Values estimated by a neural network for known or invented materials.

[ML-r²SCAN] stannite Ag2CdSnS4 (001): estimated electronic band gap of the surface = 0.6 eV
[ML-r²SCAN] monoclinic Rb3Pb2PaS6 (001) in C2/m: estimated electronic band gap of the surface = 1.7 eV
[ML-r²SCAN] orthorhombic Hf3S3N2 (010) in Cmcm: estimated electronic band gap of the surface = 2.0 eV
[ML-r²SCAN+rVV10] rhombohedral TlCeSe2 (01-12) in R-3m: estimated electronic band gap of the surface = 0.6 eV
[ML-r²SCAN] SrAl2S4 in R-3, (5-4-13) surface: estimated electronic band gap of the surface = 3.3 eV
[ML-r²SCAN+rVV10] hexagonal K6PdSe4 (10-10) in P63mc: estimated electronic band gap of the surface = 0.6 eV
[ML-r²SCAN+rVV10] cubic Tl2ThCl6 (110) in Fm-3m: estimated electronic band gap of the surface = 4.4 eV
[ML-r²SCAN+rVV10] triclinic tellurium(IV) oxide (TeO2) in P-1, (100) slab: estimated electronic band gap of the surface = 3.0 eV
[ML-r²SCAN+U] orthorhombic Bi3GaO6 (010) in Cmc21: estimated electronic band gap of the surface = 2.9 eV
[ML-r²SCAN] tetragonal ZnGa2GeN4 (001) in I-42m: estimated electronic band gap of the surface = 1.6 eV
[ML-r²SCAN] cubic AlGa3P4 (100) in P-43m: estimated electronic band gap of the surface = 1.4 eV
[ML-r²SCAN+rVV10] triclinic CsRbZn2Au2S4 (111) in P-1: estimated electronic band gap of the surface = 2.3 eV
[ML-r²SCAN+U] Sr6Ti2PdPtO14 in C2, (110) surface: estimated electronic band gap of the surface = 1.4 eV
[ML-r²SCAN] orthorhombic Nd3TaO7 (131) in C2221 (remark: 4f levels left out): estimated electronic band gap of the surface = 3.8 eV
[ML-r²SCAN+U] Cu2Fe2Ge4O13 in P21/m, (001) surface: estimated electronic band gap of the surface = 1.2 eV
[ML-r²SCAN] AgZn2GaS4 in I-42m, (101) surface: estimated electronic band gap of the surface = 2.0 eV
[ML-r²SCAN+U] monoclinic GdWO4 (11-1) in P2/c: estimated electronic band gap of the surface = 1.3 eV
[ML-r²SCAN+rVV10] In2Se2S in Imm2, (011) surface: estimated electronic band gap of the surface = 1.1 eV
[ML-r²SCAN] monoclinic Rb2RuO3 (110) in C2/c: estimated electronic band gap of the surface = 0.9 eV
[ML-r²SCAN+U] triclinic Rb3Mn3Ni4Cl17 (010) in P1: estimated electronic band gap of the surface = 1.8 eV
[ML-r²SCAN+U] orthorhombic NiMnO3 (100) in Pnma: estimated electronic band gap of the surface = 0.9 eV
[ML-r²SCAN+rVV10] hexagonal ruthenium(IV) sulfide (RuS2) in P-6m2, (0001) slab: estimated electronic band gap of the surface = 0.3 eV
[ML-r²SCAN+rVV10] YAgS2 in P-421m, (001) surface: estimated electronic band gap of the surface = 1.7 eV
[ML-r²SCAN] trigonal MgBeO2 (11-20) in P3m1: estimated electronic band gap of the surface = 4.5 eV
[ML-r²SCAN] cubic Sn2TiN4 (111) in Fd-3m: estimated electronic band gap of the surface = 0.0 eV
[ML-r²SCAN] orthorhombic C4H2F2N2O3 (100) in P212121: estimated electronic band gap of the surface = 3.9 eV
[ML-r²SCAN] triclinic Th14Hf7TiO44 (10-1) in P1: estimated electronic band gap of the surface = 3.4 eV
[ML-r²SCAN+rVV10] CuIn2AsTe2 in I-4m2, (110) surface: estimated electronic band gap of the surface = 0.1 eV
[ML-r²SCAN+rVV10] K2CoSe2 in Ibam, (010) surface: estimated electronic band gap of the surface = 1.9 eV
[ML-r²SCAN+rVV10] triclinic As16Se21O3 (1-11) in P-1: estimated electronic band gap of the surface = 1.1 eV
[ML-r²SCAN+U] Mn3SiO4Cl2 in Pnma, (100) surface: estimated electronic band gap of the surface = 3.0 eV
[ML-r²SCAN] orthorhombic Cd2ZnTe3 (010) in Imm2: estimated electronic band gap of the surface = 1.3 eV